CrLa$_3$Te$_6$ (space group No. 166) / ML-r²SCAN+rVV10 / α$_V$/3 at 300 K 12.4 ppm/°C
Ge$_4$Pt$_6$Tb (space group No. 166) / ML-r²SCAN, quasi-harmonic to first order / direction-averaged linear expansion coefficient α$_L$(300 K) computed with the r2SCAN functional 12.9 ppm/°C
BaKO$_4$U (space group No. 107) / ML-r²SCAN+U / α$_V$/3 at 300 K 12.8 ppm/°C
Al$_2$FeLi$_4$ (space group No. 166) / ML-r²SCAN, quasi-harmonic to first order / direction-averaged linear expansion coefficient α$_L$(300 K) computed with the r2SCAN functional 29.3 ppm/°C
FeIn$_3$ (space group No. 221) / ML-DFT (r2SCAN) / α$_V$/3 at 300 K 19.0 ppm/°C
Be$_8$Ca$_9$MgP$_{12}$ (space group No. 2) / ML-DFT (r2SCAN) / α$_V$/3 at 300 K 12.4 ppm/°C
MgBeO2 (space group I-42d) / ML-r²SCAN, quasi-harmonic to first order / direction-averaged linear expansion coefficient α$_L$(300 K) computed with the r2SCAN functional 5.1 ppm/°C
Mg$_2$S$_{10}$SbSc$_3$Ti (space group No. 9) / ML-r²SCAN+rVV10 / α$_V$/3 at 300 K 9.3 ppm/°C
Ca$_3$OSn (space group No. 221) / ML-r²SCAN+rVV10 / α$_V$/3 at 300 K 14.3 ppm/°C
OSc$_8$ (space group No. 164) / ML-r²SCAN, quasi-harmonic to first order / direction-averaged linear expansion coefficient α$_L$(300 K) computed with the r2SCAN functional 10.5 ppm/°C
Hf$_3$N$_4$Sr (space group No. 166) / ML-r²SCAN, quasi-harmonic to first order / direction-averaged linear expansion coefficient α$_L$(300 K) computed with the r2SCAN functional 7.5 ppm/°C
As$_2$V (space group No. 194) / ML-r²SCAN+rVV10 / α$_V$/3 at 300 K 8.7 ppm/°C
LiNi (space group No. 221) / ML-r²SCAN, quasi-harmonic to first order / direction-averaged linear expansion coefficient α$_L$(300 K) computed with the r2SCAN functional 20.2 ppm/°C
B$_6$Ca$_4$O$_{13}$ (space group No. 217) / ML-r²SCAN, quasi-harmonic to first order / direction-averaged linear expansion coefficient α$_L$(300 K) computed with the r2SCAN functional 3.5 ppm/°C
BiGeTe$_3$ (space group No. 12) / ML-r²SCAN, quasi-harmonic to first order / direction-averaged linear expansion coefficient α$_L$(300 K) computed with the r2SCAN functional 17.3 ppm/°C
Ba$_2$O$_4$Zr (space group No. 139) / ML-r²SCAN, quasi-harmonic to first order / direction-averaged linear expansion coefficient α$_L$(300 K) computed with the r2SCAN functional 9.8 ppm/°C